Surrogate-model predictions

Ta$_2$B(001) on a t-ZrO$_2$(001) substrate was studied in estimated r2SCAN+rVV10 (remark: this method failed a lab check: work of separation), where its interface separation energy equals 2.34 J/m².
MoO$_2$(100) covered by Tl(0001) was studied in estimated r2SCAN+rVV10 (remark: this method has passed no lab check, and failed one on pairs that react), where its work of interfacial separation per unit area equals 0.74 J/m².
Within estimated r2SCAN+rVV10, Cu(100) on a FeAl$_6$(100) substrate is found to have an interface separation energy of 2.78 J/m².
Within estimated r2SCAN+rVV10, Pm-3m ScPt(110) on I41md NbP(001) is found to have an interface separation energy of 3.28 J/m².
Within estimated r2SCAN+rVV10, NbGa$_3$(101) on a ZrTe(11$\bar{2}$0) substrate is found to have an interface separation energy of 2.08 J/m².
P63/mmc Cr2AlC(0001) on Cmcm HfGe2(021) was studied in estimated r2SCAN+rVV10, where its interface separation energy equals 3.88 J/m².
Within estimated r2SCAN+rVV10, Ag(111) on B-ended ScB2(11−21) (aluminium diboride structure) (remark: this method has passed no lab check, and failed one on pairs that react) is found to have a work of interfacial separation per unit area of 2.28 J/m².
BaGeF$_6$(01$\bar{1}$2) on a cubic HfO$_2$(110) substrate was studied in estimated r2SCAN+rVV10, where its interface separation energy equals 0.99 J/m².
Within estimated r2SCAN+rVV10, Pt(111) on a TiTc(100) substrate is found to have an interface separation energy of 5.25 J/m².
Within estimated r2SCAN+rVV10, Fm-3m Al(110) on Cmcm NiB(010) is found to have an interface separation energy of 2.73 J/m².
ThRh$_3$(100) on a NbB$_2$(0001) substrate was studied in estimated r2SCAN+rVV10, where its interface separation energy equals 5.85 J/m².
Within estimated r2SCAN+rVV10, ZrSiS(001) on a TbHg(110) substrate is found to have an interface separation energy of 1.52 J/m².
VB(010) on a HfTe$_3$(001) substrate was studied in estimated r2SCAN+rVV10, where its interface separation energy equals 2.28 J/m².
Ti$_3$Al(0001) on a MoC(10$\bar{1}$0) substrate was studied in estimated r2SCAN+rVV10, where its interface separation energy equals 5.56 J/m².
Within estimated r2SCAN+rVV10, ThCl$_4$(100) on a hexagonal CdSe(0001)A substrate is found to have an interface separation energy of 0.45 J/m².
R-3m Bi2Te2S(0001) on P63/mmc BN(0001) was studied in estimated r2SCAN+rVV10, where its interface separation energy equals 0.29 J/m².
Cmcm NbB(111) on Fm-3m Ag(100) was studied in estimated r2SCAN+rVV10, where its interface separation energy equals 2.74 J/m².
Rh(100) on a TbZn(110) substrate was studied in estimated r2SCAN+rVV10, where its interface separation energy equals 4.47 J/m².
Within estimated r2SCAN+rVV10, CoSi$_2$(110) on a Pb(110) substrate is found to have an interface separation energy of 1.67 J/m².
Within estimated r2SCAN+rVV10, NiTe$_2$(0001) on a SnS(100) substrate (remark: this method failed a lab check: work of separation) is found to have an interface separation energy of 0.39 J/m².
TiAl-terminated Ti$_3$AlN(111) covered by Au(111) was studied in estimated r2SCAN+rVV10 (remark: this method has passed no lab check, and failed one on pairs that react), where its work of interfacial separation per unit area equals 3.32 J/m².
body-centered cubic W(100) on a Sn(110) substrate was studied in estimated r2SCAN+rVV10, where its interface separation energy equals 3.53 J/m².
ScAl$_3$(110) on a BiOI(001) substrate was studied in estimated r2SCAN+rVV10 (remark: this method failed a lab check: work of separation), where its interface separation energy equals 0.54 J/m².
FeSi(100) on an Ag$_2$SiO$_3$(001) substrate was studied in estimated r2SCAN+rVV10, where its interface separation energy equals 2.34 J/m².
Tc(10$\bar{1}$0) on a Ta(110) substrate was studied in estimated r2SCAN+rVV10, where its interface separation energy equals 5.52 J/m².
TiTe$_2$(0001) on a Ru(0001) substrate was studied in estimated r2SCAN+rVV10, where its interface separation energy equals 1.76 J/m².
Ca$_2$Sn(100) on a HfO$_2$(001) [Pbca] substrate was studied in estimated r2SCAN+rVV10, where its interface separation energy equals 1.28 J/m².
Pm-3m PrB6(111) on Cmcm Ca3VN3(010) was studied in estimated r2SCAN+rVV10 (remark: this method failed a lab check: work of separation), where its interface separation energy equals 1.09 J/m².
Within estimated r2SCAN+rVV10, Pd$_2$B(101) on a LaGa$_2$(10$\bar{1}$1) substrate is found to have an interface separation energy of 2.58 J/m².
Within estimated r2SCAN+rVV10, Ag$_2$SO$_4$(001) on a SrGeTeO$_6$(0001) substrate is found to have an interface separation energy of 0.61 J/m².
Within estimated r2SCAN+rVV10, V-terminated SrVO$_3$(001) covered by Cu$_3$Au(111) (remark: this method has passed no lab check, and failed one on pairs that react) is found to have a work of interfacial separation per unit area of 1.19 J/m².
Ba$_4$As$_2$O(001) on a Sr$_3$SiO(010) substrate was studied in estimated r2SCAN+rVV10, where its interface separation energy equals 1 J/m².